Estimates from a network trained on simulations for materials that may not exist (not calculations):

[ML-r2SCAN with hybrid band edges] film of amorphous La0.8Y0.2O1.09N0.27 on Ge (remark: a learned potential made the glass; this method failed a lab check): electron barrier = 1.7 eV
[ML-r²SCAN] Li3Mg2Ga3CdBi3 in I-4m2: energy of formation = -0.3 eV/atom
[ML-r²SCAN] Li2PdH3 in Pmm2: shear modulus = 33 GPa
[ML-r²SCAN] film of NiZr on amorphous HfSiO4, with 4.5 O/nm² at the interface (remark: a learned potential made the glass; this method failed a lab check): effective work function = 4.1 eV
[ML-r2SCAN+rVV10 with HSE06 band edges] Pd (111) on rutile-type GeO2 (100): electron barrier = 0.0 eV
[ML-r2SCAN+rVV10] Pna21 MgGeN2(100) on P63/mmc Al5C3N(0001) (remark: this method failed a lab check): work of separation = 1.7 J/m²
[ML-r²SCAN] La3In2BiPd6 (001) in Pmmm: surface energy = 0.8 J/m2
[ML-r2SCAN+rVV10 with HSE06 band edges] Fm-3m Au(100) on P212121 BaGeO3(001) (remark: this method failed a lab check): electron barrier = 2.3 eV
[ML-r2SCAN+rVV10 with HSE06 band edges] As (0001)/monolayer PdS2 (remark: this method failed a lab check): electron barrier = 0.5 eV
[ML-r²SCAN] ThMoB4 in Cmmm: bulk modulus = 226 GPa
[ML-r2SCAN+rVV10 with HSE06 band edges] P42/mnm CoF2(100) on I4/mmm SrO2(001), fit 2: valence offset (film less substrate) = -1.7 eV
[ML-r²SCAN] BaSrCu2O7 in P-4: mean linear thermal expansion at 300 K = 16 ppm/K
[ML-r2SCAN with HSE06 band edges] MgHf2O5 in Cmcm, H_i center, in the growth that favours it most (remark: further charges may be stable): formation energy with Fermi level in mid gap = 0.9 eV
[ML-r²SCAN] RhAu5 (001) in Amm2: surface energy = 1.0 J/m2
[ML-r²SCAN] ZrFe2Ge2 in I4/mmm: estimated band gap = 0.0 eV
[an ML model of a dielectric-dependent hybrid + SOC] KTaO3/BiAl0.5Sc0.5O3, strained to SrTiO3 (001) (remark: this method failed a lab check): electron barrier from the first layer into the second = 0.3 eV
[ML-r2SCAN, quasi-harmonic to first order] BeAl2O4 in R-3: mean linear thermal expansion at 300 K by r2SCAN = 2 10⁻⁶/K
[ML-HSE06 + SOC] In0.8125Ga0.1875As0.9375Sb0.0625/InAsSb (12.5% Sb), strained to InAs (001) (remark: this method failed a lab check): electron barrier from the first layer into the second = 0.0 eV
[ML-r2SCAN+rVV10] monolayer MoSSe (Se side down) on WSi2(110): unrelaxed work of separation = 0.8 J/m²
[ML-r²SCAN] Zn2Cd4As6O21 in P321: mean electron mass = 0.3 m_e
[ML-r²SCAN] AgCoSe2 in R-3m: hole mass = 1.1 m_e
[ML-RPBE] TiGe2 in Cmcm, (131) surface: adsorption energy of H by RPBE = 0.1 eV
[ML-r²SCAN] MgSe in F-43m: mean lattice thermal conductivity with one isotope of each element at 300 K by the Boltzmann equation in r2SCAN = 30 W/(m K)
[ML-r²SCAN] yttrium in P6_3/mmc, dilute limit of Nb doping: heat of solution from its element = 1.2 eV
[ML-HSE06] SrAu2O4 in I4_1/a, F_O center (remark: further charges may be stable): transition level above valence band (0/-1) = 2.6 eV
[ML-r²SCAN] GaAlO3 (11-20) in R-3: ionization energy = 7.3 eV
[ML-HSE06] Rb7Y2Np2PS12 in P2/m: estimated band gap = 1.6 eV
[ML-r2SCAN+rVV10] Ga2S3 in C2/m (remark: without LO-TO splitting): top optical phonon = 418 cm-1
[ML-r2SCAN+rVV10 with HSE06 band edges] film of fcc Cu (110) on orthorhombic InGaN2 (100) [wurtzite (11-20)] (remark: this method failed a lab check): electron barrier = 0.2 eV
[ML-r2SCAN+rVV10] La4ZnSe3 in I4/mmm: energy of formation = -1.8 eV/atom
[ML-r2SCAN+rVV10 with HSE06 band edges] rhombohedral Al2O3 (01-12) on hexagonal GaS (0001): valence offset (film less substrate) = -1.9 eV
[ML-r2SCAN+rVV10 with HSE06 band edges] cubic K2O (111) on tetragonal SnO2 (100): valence offset (film less substrate) = 2.7 eV